Machine-learning estimates, not calculations

Within surrogate HSE06, Te migration by the vacancy mechanism in HfO2 (P21/c) (monoclinic, on O's site, paired with a vacancy of O, charge +2) is found to have a migration barrier of 2.98 eV.